| Compound | Symmetry | Functional | Remark | Predicted band gap [eV] |
|---|---|---|---|---|
| HgRhF5 | C2/c, monoclinic | ML-HSE | - | 2.3 |
| Ca3GeO5 | P4/ncc, tetragonal | ML-HSE | - | 4.8 |
| Rb2Ag2ZrSe4 | Pc, monoclinic | ML-HSE | - | 2.5 |
| KInCl2F2 | P4/mmm | ML-HSE | - | 5.0 |
| LaSc3Ti9Ge3N14 | R-3m, rhombohedral | ML-HSE | - | 0.0 |
| Cd4S7 | R3 | ML-G0W0 with spin-orbit coupling | - | 2.4 |
| CH5BN2S | Pnma, orthorhombic | ML-HSE | - | 5.1 |
| CeYS3 | Pnma, orthorhombic | ML-HSE | - | 2.1 |
| Ba2LiTm2CuS6 | C2/c, monoclinic | ML-HSE | 4f levels left out | 2.0 |
| Zn18H18Bi2Br6S4 | P-1, triclinic | ML-HSE | - | 2.0 |
| Lu2TeCl4 | Pnna, orthorhombic | ML-HSE | - | 3.4 |
| Ca8Re2Te6O29 | Cm, monoclinic | ML-DD-r²SCANH with spin-orbit coupling | - | 3.0 |
| Gd2CoLaO6 | C2/m, monoclinic | ML-HSE | - | 3.8 |
| Ba2Ra2Sr2Se3S3 | P-3m1 | ML-DD-r²SCANH with spin-orbit coupling | - | 3.6 |
| La3SiTe2 | Fddd, orthorhombic | ML-HSE | - | 0.0 |
| Al2HfS5 | C2/m | ML-HSE | - | 2.1 |
| Tl2Ca3ZnO4(BO3)2 | Pbam, orthorhombic | ML-HSE | - | 2.5 |
| Hf3CO3 | P21 | ML-HSE | - | 0.0 |
| KNaLaAg(BO3)2 | P21/c | ML-HSE06+D3 | - | 4.3 |
| Am3Sc4Al2O12 | Cccm | ML-HSE | - | 0.8 |
| SrLaCuGaO5 | Cc, monoclinic | ML-HSE | - | 2.9 |
| Mg14NiCrS16 | P4/mmm, tetragonal | ML-HSE | - | 1.4 |
| RbRu4O8 | I4/m, tetragonal | ML-HSE | - | 0.1 |
| Ba4CaZrAl6In2O19 | P-1, triclinic | ML-HSE | - | 5.3 |
| Li2HgSnSe4 | Pc, monoclinic | ML-evGW0 | - | 2.6 |
| DyY3C2Cl8O6 | P1, triclinic | ML-HSE | 4f levels left out | 6.0 |
| C4H9CaF3N2O | P21/c, monoclinic | ML-HSE | - | 7.1 |
| SrFeAsO | P4/nmm, tetragonal | ML-HSE | - | 0.7 |
| Ni3ZrO5 | Pmma, orthorhombic | ML-HSE | - | 3.7 |
| HfZr2NiAs4 | Cm, monoclinic | ML-HSE | - | 0.0 |
| Y7Lu2Sc7Ag14Se31 | P-1, triclinic | ML-HSE | - | 2.1 |
| vanadium(V) fluoride (VF5) | C2/c, monoclinic | ML-HSE | - | 4.7 |